Al6 Ho3 Ni10 Sc3 Zn3 (P1) was studied in ML-DFT (r2SCAN), where its average sound speed v_avg equals 3.10 km/s.
Within ML-DFT (r2SCAN), Ge1 Hf1 (Pnma) is found to have a position of the lowest plasmon resonance of 18.4 eV.
Within ML-DFT (r2SCAN), SrLa3Hf4MgN4 (R-3m) is found to have a modulus of elasticity of 123 GPa.
AgCa3Ga2 (Cmmm) was studied in ML-DFT (r2SCAN), where its elastic tensor component C12 equals 9 GPa.